Surrogate-model predictions

{"formula": "polar orthorhombic hafnia", "sg": "Pca21", "case": "substitutional Si impurity at the Hf site paired with a substitutional Sc impurity at the Hf site (Si_Hf–Sc_Hf)", "xc": "ML-predicted HSE", "remark": "shallow levels aren't counted", "(+1/0) CTL above the VBM [eV]": 0.73}